Q: What does ML-r2SCAN give for Ag3TlTe2 (I4132)?
A: The static dielectric constant ε_0 is 35.6.

Task: estimate the ML model of an optimally tuned hybrid with spin-orbit coupling result for AlCd2Hg2TeS4 (P21).
Answer: predicted band-gap energy 1.45 eV